Compound, Theory, Remark, Zero-frequency dielectric constant
amorphous silicon barium boron lanthanum oxynitride (Si₀.₇₄Ba₀.₁₄B₀.₀₆La₀.₀₆O₁.₂₆₅N₀.₃₅₇), ML-r2SCAN meta-GGA, a learned potential made the glass, 7.8
amorphous Hf36Zr23Al22La19 oxide, ML-r2SCAN meta-GGA, a learned potential made the glass, 19.3
amorphous Zn77In16Ag7 oxide, ML-r2SCAN meta-GGA, a learned potential made the glass, 13.3
amorphous Y₀.₄₈Ti₀.₂₈Zr₀.₁₈Si₀.₀₆O₁.₇₆, ML-r2SCAN meta-GGA, a learned potential made the glass, 20.8
amorphous Si₀.₄₁Hf₀.₃₈Ta₀.₂₁O₂.₁, ML-r2SCAN meta-GGA, a learned potential made the glass, 10.0
amorphous Ge₀.₈₁Si₀.₁₁Sn₀.₀₈Ox, ML-r2SCAN meta-GGA, a learned potential made the glass, 5.89
amorphous InZnSnOx (In:Zn:Sn = 45:35:20), ML-r2SCAN meta-GGA, a learned potential made the glass, 15.3
amorphous B75Ta25 oxide, ML-r2SCAN meta-GGA, a learned potential made the glass, 6.97
amorphous Al₀.₄₂B₀.₃₈Si₀.₂O₁.₆, ML-r2SCAN meta-GGA, a learned potential made the glass, 5.19
amorphous As11Se49Te40, ML-r2SCAN meta-GGA, a learned potential made the glass, 21.8
amorphous hafnium silicon aluminum oxynitride (Hf₀.₄Si₀.₃₂Al₀.₂₈O₀.₇₈N₀.₇₂), ML-r2SCAN meta-GGA, a learned potential made the glass, 14.0
amorphous W₀.₄Sn₀.₃₄In₀.₂₆O₂.₂₇, ML-r2SCAN meta-GGA, a learned potential made the glass, 13.2
amorphous Si₀.₇₇Ge₀.₀₉Al₀.₀₉Bi₀.₀₅O₁.₉₃, ML-r2SCAN meta-GGA, a learned potential made the glass, 4.53
amorphous Hf₀.₆₃Zn₀.₁₄Ga₀.₁₃Ge₀.₁O₁.₇₉, ML-r2SCAN meta-GGA, a learned potential made the glass, 16.4
amorphous Se₀.₆₂Te₀.₁₇Sb₀.₁₄As₀.₀₇, ML-r2SCAN meta-GGA, a learned potential made the glass, 20.8
amorphous Al₀.₉₁Ta₀.₀₉O₁.₅₉, ML-r2SCAN meta-GGA, a learned potential made the glass, 9.5